Machine-learning estimates, not calculations

According to ML-HSE06, Na on Hf's site next to Y on Hf's site in monoclinic HfO2 (P21/c) has a binding energy (attraction positive) for Na_Hf(0) + Y_Hf(-1) → Na_Hf–Y_Hf(-1) of 0.47 eV. According to surrogate HSE06, Mo in place of one Ga atom beside La on the Ga site in α-GaN has a stabilization energy of the pair in La_Ga(0) + Mo_Ga(+2) → La_Ga–Mo_Ga(+2) of 0.25 eV. According to ML-HSE06, C on O's site next to interstitial Cu in alpha-Al2O3 has a binding energy of the -1 complex of 2.42 eV. According to ML-HSE06, the Mg_In-Zn_Ga pair in In0.5Ga0.5As, with In and Ga in alternate (001) planes (the real alloy is mostly random) (remark: shallow levels aren't counted) has a position of the -1/-2 level above the VBM of 0.21 eV.